Rough figures, taken from calculations and perturbed at random.

This section concerns Sb in place of As at the interface of Al0.25Ga0.75As on GaAs(001) (1.56×10¹⁴ per cm²), whose partition energy E$_{part}$ (in Al$_{0.25}$Ga$_{0.75}$As − in GaAs) in approximate HSE06 hybrid DFT is about 0.10 eV.
Checked the approximate r²SCAN with HSE06 band edges p-SBH for ZrNi$_{3}$ on top of InGaP$_{2}$(001) (remark: this method failed its lab check) and got 1.25 eV.
With approximate HSE06 hybrid DFT, the pair binding energy (Fermi energy at the conduction band edge, energy released on pairing) for the Cu–Ca complex ($\mathrm{Cu_{i}}$–$\mathrm{Ca_{Hf}}$) in monoclinic HfO$_{2}$ (No. 14) is 0.17 eV.
For the ΔE$_{c}$ (AlF$_{3}$ relative to GaS) for the AlF$_{3}$(0001) (R-3c)/GaS(0001) (P6$_{3}$/mmc) heterojunction, the approximate r²SCAN+rVV10 with HSE06 band edges value is -0.13 eV.
If approximate r²SCAN+rVV10 with HSE06 band edges is used for R-3m LaCuO2(01-12) on R-3 ScCl3(0001), the resulting ΔE$_{v}$ (LaCuO$_{2}$ relative to ScCl$_{3}$) is 2.95 eV.
The pair binding energy (neutral pair from neutral constituents, energy released on pairing) that approximate HSE06 hybrid DFT assigns to the Au–Al complex (AuSi–AlSi) in diamond cubic Si is 1.5 eV.
Approximate r²SCAN+rVV10 with HSE06 band edges ΔE$_{v}$ (Pb$_{2}$ZrTiO$_{6}$ relative to Ge) for the Pb$_{2}$ZrTiO$_{6}$(110) (I4mm) [perovskite (100)]/Ge(100) (Fd-3m) heterojunction: -2.87 eV.
Applied to interstitial S ($\mathrm{S_{i}}$) diffusion in rhombohedral YOF (-2 charge state) (remark: In r2SCAN a form with the displaced host atom further from the guest, or the host further rearranged, lies up to 0.2 eV below the lowest compact form), approximate r2SCAN meta-GGA gives the upper-bound estimate of the three-dimensional migration energy barrier as about 2.62 eV.
Approximate r²SCAN+rVV10 | 1L-SnSe in contact with Co(0001) (remark: the sheet didn't stay whole) | unrelaxed work of separation W$_{sep}$ | 2.73 J/m²
Using approximate HSE06 hybrid DFT, we find that the segregation energy E$_{seg}$ from the GaAs interior for selenium substituted for arsenic or phosphorus at the interface between In$_{0.5}$Ga$_{0.5}$P and the GaAs(001) substrate (1.56×10¹⁴ per cm²) is -0.1 eV.
System: interstitial As ($\mathrm{As_{i}}$) diffusion in zinc-blende GaP (-1 charge state); functional: approximate HSE06 hybrid DFT; migration barrier for 3D diffusion: about 1.50 eV.
The approximate r²SCAN+rVV10 with HSE06 band edges value of the ΔE$_{c}$ (Cu$_{2}$CdSiS$_{4}$ relative to KrF$_{2}$) for the Cu$_{2}$CdSiS$_{4}$(010) (Pmn2$_{1}$)/KrF$_{2}$(101) (I4/mmm) heterojunction is 0.04 eV.
The approximate r²SCAN (Ansatz, on a learned potential's structure, mesh ang: 32) prediction for the segregation energy normalised per defect of a Σ13(134) grain boundary in Mo with its tight atom taken out, in a 2-fold cell is -0.43 eV.
